Properties predicted by machine learning for possibly hypothetical materials (not first-principles results)

Hf₆FeSnPt (No. 6) by ML-DFT-r2SCAN -> shear modulus 54 GPa
Co₇Sb₄MoAs₁₂ (No. 149) by ML-DFT-r2SCAN -> shear modulus 85 GPa
HfCrMn (No. 6) by ML-DFT-PBEsol -> shear modulus 66 GPa
Sc₂TiN₃ (No. 2) by ML-DFT-r2SCAN -> shear modulus 177 GPa
Ta₂₉PN₅₀ (No. 38) by ML-DFT-r2SCAN -> shear modulus 111 GPa
Au₂AgGa (No. 123) by ML-DFT-r2SCAN -> shear modulus 19.0 GPa
HfCuAs (No. 129) by ML-r2SCAN+rVV10 -> shear modulus 65 GPa
AuP₂ (No. 205) by ML-r2SCAN+rVV10 -> shear modulus 46.3 GPa
ZnCu₂₁Si₂ (No. 225) by ML-DFT-r2SCAN -> shear modulus 53 GPa
Sr₅CaAu₆ (No. 194) by ML-DFT-r2SCAN -> shear modulus 16.8 GPa
NaLi₂TaO₄ (No. 121) by ML-DFT-r2SCAN -> shear modulus 25.8 GPa
FrTlNiF₆ (No. 111) by ML-r2SCAN+U -> shear modulus 19.5 GPa
ZnMg₄PoTe₄ (No. 160) by ML-r2SCAN+rVV10 -> shear modulus 14.8 GPa
CsGaS₂ (No. 140) by ML-r2SCAN+rVV10 -> shear modulus 15.1 GPa
NdAu₂Fe₂ (No. 129) by ML-DFT-r2SCAN -> shear modulus 27.3 GPa
BaNb3O7N (Ima2) by ML-DFT-r2SCAN -> shear modulus 64 GPa